Machine-learning estimates, not calculations

[surrogate HSE] monoclinic ordered Hf0.5Zr0.5O2 in Pc, No. 7, B substitutional on Hf next to a La substitutional on Zr, atomically ordered alloy (remark: shallow levels aren't counted): transition level above valence band (0/-2) = 1.48 eV
[ML-estimated HSE] cubic BN in F-43m, No. 216, Mo substitutional on B next to a P substitutional on B (remark: shallow levels aren't counted): transition level above valence band (0/-1) = 4.93 eV
[ML-r²SCAN] zinc-blende BAs, vacancy-mediated Zr diffusion on the B sublattice, q = +2: migration barrier = 3.82 eV
[surrogate HSE] Si2N2O in Cmc21, Ca on Si's site next to a vacancy of N (remark: shallow levels aren't counted): transition level above valence band (-1/-2) = 5.09 eV
[ML-estimated HSE] GaP, Br substitutional on P next to a Cu interstitial: binding energy (positive if they attract) (Br_P(+2) + Cu_i(+1) → Br_P–Cu_i(+3)) = -0.66 eV
[ML-predicted r²SCAN] rock-salt TaC, vacancy-mediated Au diffusion on the C sublattice: migration barrier = 4.11 eV
[estimated HSE] cubic Y2O3 in Ia-3, No. 206, Zn substitutional on Y next to a Ni interstitial (remark: shallow levels aren't counted): transition level below conduction band (0/-1) = 2.22 eV
[ML-r²SCAN] polar orthorhombic HfO2, In diffusing interstitially, q = +3: migration barrier = 2.11 eV
[ML-estimated HSE] HfSiO4 in I41/amd, Sr on Hf's site next to a vacancy of Si: binding energy (positive if they attract) (Fermi level at the valence band's top) = 1.34 eV
[ML-estimated HSE] monoclinic Ga2O3, Zr substitutional on Ga next to a K interstitial: binding energy (positive if they attract) (Zr_Ga(+1) + K_i(+1) → Zr_Ga–K_i(+2)) = -0.35 eV
[estimated HSE] diamond cubic Si in Fd-3m, interstitial K next to interstitial Na: binding energy (positive if they attract) (between neutral defects) = -0.25 eV
[ML-predicted HSE] alpha-Al2O3 in R-3c, No. 167, Cr interstitial next to a H interstitial (remark: shallow levels aren't counted): transition level below conduction band (+4/+3) = 6.93 eV